Compound	Space group	System	Theory	Remark	Result
Ga (010)/BeAl2O4 (101)	-	-	ML-r2SCAN+rVV10	this method failed a lab check	ideal work of separation (W_sep) 1.03 J/m^2
Mg8Ga15AlSi8As32	I-4	-	ML-DFT-r2SCAN	-	G 38.7 GPa
MnCu2Al on InAs(001)	-	-	ML-DFT-r2SCAN	-	γ_int 1.18 J/m^2
Er2Cu(SO4)2(TeO3)2	P-1	-	ML-r2SCAN and HSE06	-	high-frequency relative permittivity 3.26
a-HfSiO4 covered by crystalline CdNb	-	-	ML-DFT-r2SCAN	a learned potential made the glass	work of separation W_sep without relaxation 1.21 J/m^2
FePdSb4	P21/c	(10-2) surface	ML-DFT-r2SCAN	-	γ_surf 0.76 J/m^2
MoSi2 (110)/1L-MoSe2 contact	-	-	ML-r2SCAN+rVV10 with HSE06 band edges	this method failed a lab check	electron barrier height 0.55 eV
Hf6TaTi7Al3C8	P4/mmm	-	ML-DFT-r2SCAN	without LO-TO splitting	maximum zone-center phonon frequency (no LO-TO splitting) 686 1/cm
Al0.51Si0.49O1.062N0.455 glass	-	-	ML-r2SCAN+rVV10	a learned potential made the glass	Young's modulus of elasticity 153 GPa
Si0.72La0.28O1.423N0.291 glass	-	-	ML-DFT-r2SCAN	a learned potential made the glass	estimated electronic gap counting tail states 3.61 eV
Ga2MoO5	No. 83	-	ML-DFT-r2SCAN	-	formation energy per atom -1.96 eV/atom
a-Si0.6Ba0.4O1.6 on a 4H-SiC substrate	-	-	ML-r2SCAN with hybrid band edges	a learned potential made the glass; this method failed a lab check	conduction band offset E_c(Si0.6Ba0.4O1.6) − E_c(4H-SiC) 1.75 eV